Rough figures, taken from calculations and perturbed at random

4H-SiC, first-neighbour pair formed by As occupying one Si site and a vacancy left by a missing C atom | approximate HSE06 | complex binding energy, As_Si(+1) + v_C(0) → As_Si–v_C(+1) 1.47 eV